Estimates for ideal, clean interfaces

- Im-3m Mo(110) on C2/m In2Ge2O7(010): surrogate r2SCAN+rVV10 (remark: this method failed a lab check: work of separation) work of separation 2.3 J/m²
- GeS(100) on top of SrH2(001): surrogate r2SCAN+rVV10 work of separation 0.5 J/m²
- BaNbO3(110) on top of perovskite CaSnO3(010): surrogate r2SCAN+rVV10 (remark: this method failed a lab check: work of separation) work of separation 2 J/m²
- Ti2InN(0001) on top of TiRe(100): surrogate r2SCAN+rVV10 work of separation 5.5 J/m²
- Fm-3m Cs2PbCl6(111) on P-6m2 GaSe(0001): surrogate r2SCAN+rVV10 work of separation 0.2 J/m²
- Pt2Te3(0001) on top of Th3N4(01-15): surrogate r2SCAN+rVV10 (remark: this method failed a lab check: work of separation) work of separation 0.7 J/m²
- NdCd(110) on top of ZrN(100): surrogate r2SCAN+rVV10 work of separation 1.8 J/m²
- Al(100) on top of MgB4(100): surrogate r2SCAN+rVV10 (remark: this method failed a lab check: work of separation) work of separation 1.3 J/m²
- MoB2(10-14) on top of BaAg5(0001): surrogate r2SCAN+rVV10 work of separation 2.2 J/m²
- Rh2P(110) on top of MgPd(111): surrogate r2SCAN+rVV10 work of separation 3 J/m²
- VH2(110) on top of AlF3(10-14): surrogate r2SCAN+rVV10 (remark: this method failed a lab check: work of separation) work of separation 0.8 J/m²
- Ti5Si3(10-11) on top of CaMg2Sb2(10-11): surrogate r2SCAN+rVV10 (remark: this method failed a lab check: work of separation) work of separation 1.5 J/m²